Estimated by a model fitted to DFT

P6/mmm NdGa2(10-12) on Cmcm CrB(010)
functional: estimated r²SCAN+rVV10
work of separation: 3.73 J/m²

Hf3Si2 (110) deposited on CuAl2 (211)
functional: estimated r²SCAN+rVV10
work of separation: 3.69 J/m²

ScGe (111) deposited on Hf2Ge (101)
functional: estimated r²SCAN+rVV10
work of separation: 2.93 J/m²

Pm-3m HfIr3(111) on Fm-3m Pt(111)
functional: estimated r²SCAN+rVV10
work of separation: 5.4 J/m²

LiTl (111) deposited on Li2O (111)
functional: estimated r²SCAN+rVV10
remark: this method failed a lab check: work of separation
work of separation: 0.62 J/m²

Mo2B (001) deposited on V3B2 (201)
functional: estimated r²SCAN+rVV10
work of separation: 5.65 J/m²

Nb5Ge3 (101) deposited on BaMoO3 (111)
functional: estimated r²SCAN+rVV10
work of separation: 3.36 J/m²

CrCl3 (0001) deposited on InGa3N4 (010) [wurtzite (11-20)]
functional: estimated r²SCAN+rVV10
work of separation: 0.34 J/m²

Cr(110) on Ta2Si(112) (CuAl2 structure)
functional: estimated r²SCAN+rVV10
remark: this method has passed no lab check, and failed one on pairs that react
work of separation: 4.09 J/m²

tetragonal BaTiO3 (110) deposited on TlBr (110)
functional: estimated r²SCAN+rVV10
work of separation: 0.86 J/m²

ZrB12 (100) deposited on HfGeO4 (001)
functional: estimated r²SCAN+rVV10
remark: this method failed a lab check: work of separation
work of separation: 1.7 J/m²

SrPd5 (11-21) deposited on LuPd (110)
functional: estimated r²SCAN+rVV10
work of separation: 3.23 J/m²

Ti (0001)/C49-structured TiSi2 (001) interface
functional: estimated r²SCAN+rVV10
remark: this method has passed no lab check, and failed one on pairs that react
work of separation: 4.1 J/m²

HoMg (100) deposited on Si (110)
functional: estimated r²SCAN+rVV10
remark: this method failed a lab check: work of separation
work of separation: 3.21 J/m²

P63/mmc C(0001) on Im-3m Fe(110)
functional: estimated r²SCAN+rVV10
work of separation: 0.8 J/m²

P63/mmc Zr2InN(0001) on Pna21 MgGeN2(100)
functional: estimated r²SCAN+rVV10
remark: this method failed a lab check: work of separation
work of separation: 2.96 J/m²